Predictions of a model fitted to DFT for real and hypothetical materials.

When a dilute In solute in Pt (Fm-3m) is calculated with ML-DFT-r2SCAN, the solution enthalpy referenced to the pure solute element is -1.69 eV.
We ran ML-r2SCAN+rVV10 on amorphous Si28Ge38Te27S7 (remark: a learned potential made the glass) and found that its density (d) is 4.46 g/cm3.
When monoclinic Li4N6Sn2Sr3 (No. 12) is calculated with ML-DFT-r2SCAN, the shear modulus of elasticity is 55 GPa.
We ran ML-r2SCAN+rVV10 with HSE06 band edges on monolayer PdS2 on RhTe2 (remark: this method failed a lab check) and found that its Schottky barrier Φ_n is 0.96 eV.
We ran ML-DFT-r2SCAN on a-Hf32.9Y6.3O32.3N28.6 (remark: a learned potential made the glass) and found that its ε(0) is 23.8.
We ran ML-r2SCAN+rVV10 on monoclinic BaBiIn2Sb (No. 10) and found that its ΔE_f is -0.57 eV atom⁻¹.
When the β-Al1.5In0.25Ga0.25O3–β-(Al0.625Ga0.375)2O3 heterointerface on β-Al0.5Ga1.5O3(−201) is calculated with an ML model of a dielectric-dependent hybrid + spin-orbit coupling (remark: this method failed a lab check), the barrier height for electrons going from the first layer to the second layer is 0.04 eV.
When two-layer NaW2O2Br6 is calculated with ML-r2SCAN+rVV10 (remark: this method failed a lab check), the reversible work of separation per unit interface area is 0.242 J/m².